ML-r2SCAN+rVV10 with HSE06 band edges predicts that the N_{S} defect in NbS4 (space group C2/c) (remark: further charges may be stable) has an acceptor level (0/-) above E_v of 0.85 eV. ML-r2SCAN meta-GGA predicts that La8AlGaAg2 (space group P4/mmm) has an estimated band gap of 0.00 eV. ML-r2SCAN meta-GGA gives Ti2Pd2InGa (space group P-6m2) a shear modulus of 45.6 GPa. ML-r2SCAN meta-GGA gives GeIn4SnS8 (space group R3m) (remark: without LO-TO splitting) a top zone-centre optical mode of 320 cm-1. ML-r2SCAN meta-GGA gives ScCuAu2 (space group Pmmn) an estimated band gap of 0.00 eV. ML-r2SCAN meta-GGA gives Sb2SnTeO8 (space group P212121) (300 K) an isotopically pure κ_ph of 1.89 W m-1 K-1. ML-r2SCAN meta-GGA predicts that BaMnGe2S6 (space group C2/c) has a hole effective mass of 2.82 m₀. ML-r2SCAN+rVV10 predicts that CeI2Br6 (space group C2/c) has a hole effective mass of 4.5 m₀.